Estimated by a model fitted to DFT

ML-predicted r2SCAN+rVV10 run on film of TiRe (111) [Pm3̄m] on Cu₃Al (001) [Pmmn] finished: work of separation = 3.98 J/m²
ML-predicted r2SCAN+rVV10 run on film of NiSi (001) [Pnma] on Ca₂Sn (100) [Pnma] (remark: this method failed a lab check: work of separation) finished: work of separation = 2.04 J/m²
ML-predicted r2SCAN+rVV10 run on film of Pt₃Te₄ (0001) [R3̄m] on Na (110) [Im3̄m] finished: work of separation = 1.03 J/m²
ML-predicted r2SCAN+rVV10 run on Pm-3m LaZn(110) on Fm-3m NbN(100) finished: work of separation = 2.12 J/m²
ML-predicted r2SCAN+rVV10 run on film of NbIr₃ (110) [Pm3̄m] on NbGa₃ (001) [I4/mmm] finished: work of separation = 4.69 J/m²
ML-predicted r2SCAN+rVV10 run on film of Ge₃N₄ (101̄0) [P31c] on VFeSb (110) [F4̄3m] finished: work of separation = 2.3 J/m²
ML-predicted r2SCAN+rVV10 run on P63/mmc Be(10-11) on Pm-3m YPt3(110) finished: work of separation = 4.63 J/m²
ML-predicted r2SCAN+rVV10 run on Fm-3m HfB12(100) on P4/mmm NbIr(100) finished: work of separation = 5.32 J/m²
ML-predicted r2SCAN+rVV10 run on film of Mo₃B₂ (100) [P4/mbm] on Y₂C (0001) [R3̄m] finished: work of separation = 3.27 J/m²
ML-predicted r2SCAN+rVV10 run on film of PtSn (101̄0) [P6₃/mmc] on CoSn (101̄0) [P6/mmm] finished: work of separation = 2.74 J/m²
ML-predicted r2SCAN+rVV10 run on film of ZrRu (110) [Pm3̄m] on TmOI (001) [P4/nmm] (remark: this method failed a lab check: work of separation) finished: work of separation = 0.97 J/m²
ML-predicted r2SCAN+rVV10 run on film of Mg (0001) [P6₃/mmc] on CdP₂ (100) [Pna2₁] (remark: this method failed a lab check: work of separation) finished: work of separation = 0.9 J/m²
ML-predicted r2SCAN+rVV10 run on film of Ti₈C₅ (0001) [R3̄m] on Pd₇Se₄ (110) [P2₁2₁2] finished: work of separation = 4.42 J/m²
ML-predicted r2SCAN+rVV10 run on film of ZrC (100) [Fm3̄m] on ZrMo₂ (100) [Fd3̄m] finished: work of separation = 3.44 J/m²
ML-predicted r2SCAN+rVV10 run on film of RuGa₂ (111) [Fddd] on BeS (110) [F4̄3m] finished: work of separation = 0.78 J/m²
ML-predicted r2SCAN+rVV10 run on film of Pd₃S (110) [Cmcm] on AgAlTe₂ (110) [I4̄2d] (remark: this method failed a lab check: work of separation) finished: work of separation = 1.64 J/m²
ML-predicted r2SCAN+rVV10 run on In (101)/Si₃N₄ (101̄0) (α-silicon nitride type) stack (remark: this method failed its lab check) finished: work of separation = 1.52 J/m²
ML-predicted r2SCAN+rVV10 run on film of Er (0001) [P6₃/mmc] on HoRh (111) [Pm3̄m] finished: work of separation = 3.2 J/m²
ML-predicted r2SCAN+rVV10 run on film of GeTe (110) [Fm3̄m] on MgGeP₂ (001) [I4̄2d] finished: work of separation = 0.86 J/m²
ML-predicted r2SCAN+rVV10 run on Fe (110)/CuAl2-structured Ni₂B (112) stack (remark: this method has passed no lab check, and failed one on pairs that react) finished: work of separation = 4.68 J/m²
ML-predicted r2SCAN+rVV10 run on film of TaS₃ (101̄) [P2₁/m] on NbAs (001) [I4₁md] finished: work of separation = 2.17 J/m²
ML-predicted r2SCAN+rVV10 run on Al(111) on Ta-ended TaB2(0001) (aluminium diboride structure) (remark: this method has passed no lab check, and failed one on pairs that react) finished: work of separation = 4.1 J/m²
ML-predicted r2SCAN+rVV10 run on film of AgTaF₆ (001) [P4₂/mcm] on K₂PtCl₆ (100) [Fm3̄m] finished: work of separation = 0.53 J/m²
ML-predicted r2SCAN+rVV10 run on Mo (110)/Mo-terminated rhombohedral MoB2-structured MoB₂ (0001) stack (remark: this method has passed no lab check, and failed one on pairs that react) finished: work of separation = 5.29 J/m²